Learned estimates of DFT results

CuGa2 contact on AlN(0001) by ML-r2SCAN → interface energy E_int 1.5 J/m^2
CuScOTe in P4/nmm, No. 129 by ML-r2SCAN → estimated bandgap energy 0.8 eV
Dy3NTe3 in Pnma, No. 62 by ML-r2SCAN → compression modulus 49 GPa
sodium silver titanium telluride NaAg3TiTe4 in P-43m, No. 215, H at an interstitial site (H_i), growth conditions most conducive to defect formation by ML-r²SCAN+rVV10 with HSE06 band edges (remark: further charges may be stable) → defect formation energy at mid-gap 1.6 eV
Ca3SiAs4 in Pnma, No. 62 by ML-r2SCAN → static dielectric constant κ 19
BaC4N3H5Cl2 in P2_1/m, No. 11 by ML-r²SCAN+rVV10 → formation enthalpy -0.6 eV per atom
melt-quenched amorphous Zr0.65Sr0.24Sc0.11O1.24N0.31 by ML-r2SCAN (remark: a learned potential made the glass) → total dielectric constant (electronic + ionic) 21
SnTeO4 in I4/mcm by ML-r²SCAN and r²SCAN+rVV10 → static dielectric constant κ 40
orthorhombic Hf3AlN(010)/tetragonal AlInAs2(100) [zincblende (110)] interface by ML-r²SCAN+rVV10 with HSE06 band edges (remark: this method failed a lab check) → n-type barrier height 0.6 eV
aluminum ruthenium oxide Al2RuO6 in Pbcn, No. 60, (100) slab by ML-r2SCAN → WF 6.9 eV
(211) Ni6SiB surface in P4/mmm, No. 123 by ML-r2SCAN → WF 4.8 eV
(011) Ge2Se5 surface in C2, No. 5, from the bulk band edges by ML-HSE06 → VBM depth below vacuum 6.1 eV